Values estimated by a neural network for possibly hypothetical materials.

Within ML-r²SCAN with HSE06's shift, glassy (Y2O3)0.55(TiO2)0.326(HfO2)0.124 (remark: a learned potential made the glass; this method failed a lab check) is found to have a predicted band gap energy by the Tauc method of 4.6 eV.